## body-centered cubic lanthanum metal, isolated Sb solute atom
ML-DFT-r2SCAN results
heat of solution from its element: -2.42 eV

## Cu2Se (cuprous selenide) [Pnnm, #58], (110) slab
ML-DFT-r2SCAN results
adsorption energy of H by r2SCAN: 0.77 eV

## monoclinic HfTe3(001) contact to chalcopyrite-type CuPN2(101)
ML-r2SCAN+rVV10 with HSE06 band edges results
remark: this method failed a lab check
electron barrier: 2.21 eV

## monolayer MoTe2 on Ag(100)
ML-r2SCAN+rVV10 results
unrelaxed work of separation: 0.79 J/m²

## a-SiO2-Y2O3 (molar ratio 82.4:17.6)
ML-DFT-r2SCAN results
remark: a learned potential made the glass
formation energy: -3.17 eV/atom

## Ti3Au contact on 4H-SiC(0001)
ML-r2SCAN with HSE06 band edges results
remark: this method failed a lab check
electron barrier: 1.01 eV

## Y3AlS6 [Cmc21, #36]
ML-DFT-r2SCAN results
predicted band gap: 2.67 eV

## InF3 [P63/m], O on F's site, in the growth that favours it most
ML-r2SCAN with HSE06 band edges results
remark: further charges may be stable
formation energy with Fermi level in mid gap: 1.93 eV

## SrTiO3/SrGe0.25Zr0.75O3 heterojunction on NaNbO3(001)
an ML model of a dielectric-dependent hybrid + SOC results
remark: this method failed a lab check
electron barrier from the first layer into the second: 2.04 eV

## BaCaY4Te8 [Pbam, #55]
ML-DFT-HSE06 results
predicted band gap: 1.26 eV

## HfZr2N [P63/mmc, #194]
ML-DFT-PBEsol results
bulk modulus: 139 GPa

## Sc3VN4 [Pm-3m, #221]
ML-PBEsol + SOC results
phonon-limited resistivity at 300 K: 47 μΩ cm

## NiTa2S4 [Cm]
ML-DFT-r2SCAN results
predicted band gap: 0.00 eV

## Al(001)/Li2O(111)
ML-r2SCAN+rVV10 with HSE06 band edges results
electron barrier: 5.00 eV

## Cd0.5Hg0.5S/Ga0.5625In0.4375As heterojunction on InP(110)
ML-HSE06 + SOC results
remark: this method failed a lab check
electron barrier from the first layer into the second: 0.34 eV

## Sc5La3O12 [P-31c]
ML-DFT-r2SCAN results
remark: without LO-TO splitting
highest zone-center phonon: 689 cm⁻¹